Properties predicted by machine learning for possibly hypothetical materials (not calculations):

crystal, symmetry, case, theory, remark, result
amorphous Ga50In30Ta20 oxide, -, -, ML-r²SCAN+rVV10, a learned potential made the glass, density 6.45 g/cm3
BaZr0.75Ti0.25O3/KTaO3 on SrSnO3(001), -, -, an ML model of a dielectric-dependent hybrid + spin-orbit coupling, this method failed a lab check, ΔEc (KTaO3 relative to BaZr0.75Ti0.25O3) -0.52 eV
V3NiC, P2_1/m, (001) face, ML-r2SCAN meta-GGA, -, WF 4.25 eV
Cs3TaCu3S6, I-42m, -, ML-rev-vdW-DF2, -, ΔEf -0.90 eV per atom
YN(100) covered by Ti2AlN(0001), -, -, ML-r²SCAN+rVV10, this method failed a lab check, W_sep 2.37 J/m2
ZnCo12Ge3P12W4, Pmm2, (110) surface, ML-r²SCAN+rVV10, -, WF 4.89 eV
Cu3RhSe4, I-42m, -, ML-r2SCAN meta-GGA, -, direction-averaged coefficient of linear thermal expansion (CLTE) at room temperature 8.9 ×10⁻⁶ K⁻¹
CaCdZn2Te4, I-42m, (102) face, ML-r2SCAN meta-GGA, -, valence band maximum below the vacuum level 5.53 eV